Task: estimate the ML-r2SCAN+rVV10 with HSE06 band edges result for Ag vacancy in AgAl3As2S2 (P-4m2) (remark: further charges may be stable).
Answer: (-1/0) acceptor level above the valence band 0.23 eV

Task: estimate the ML-HSE06 result for aluminum substituting for germanium (AlGe) in Ge$_{7}$Si$_{9}$ (Pm, #6) (remark: further charges may be stable).
Answer: (-1/0) acceptor level above the valence band 0.01 eV

Task: estimate the ML-r2SCAN+rVV10 with HSE06 band edges result for arsenic substituting for selenium (AsSe) in Ba$_{5}$Se$_{4}$S (Immm, #71) (remark: further charges may be stable).
Answer: (-1/0) acceptor level above the valence band 1.41 eV

Task: estimate the ML-HSE06 result for nitrogen substituting for sulfur (NS) in hafnium trisulfide (Cmcm, #63) (remark: further charges may be stable).
Answer: (-1/0) acceptor level above the valence band 1.03 eV

Q: What does ML-HSE06 give for nickel substituting for magnesium (NiMg) in Mg$_{5}$ZnO$_{6}$ (magnesium zinc oxide) (C2/m, #12) (remark: further charges may be stable)?
A: The (-1/0) acceptor level above the valence band is 4.78 eV.

Task: estimate the ML-r2SCAN+rVV10 with HSE06 band edges result for a thallium-on-tantalum antisite (TlTa) in Tl$_{3}$TaS$_{4}$ (thallium tantalum sulfide) (P-43m, #215) (remark: further charges may be stable).
Answer: (-1/0) acceptor level above the valence band 0.91 eV

Q: What does ML-r2SCAN+rVV10 with HSE06 band edges give for fluorine substituting for tellurium (FTe) in KNaTe (potassium sodium telluride) (Pnma, #62) (remark: further charges may be stable)?
A: The (-1/0) acceptor level above the valence band is 2.85 eV.

Q: What does ML-r2SCAN+rVV10 with HSE06 band edges give for nitrogen substituting for tellurium (NTe) in Cu$_{2}$CdGeTe$_{2}$Se$_{2}$ (Fmm2, #42) (remark: further charges may be stable)?
A: The (-1/0) acceptor level above the valence band is 0.02 eV.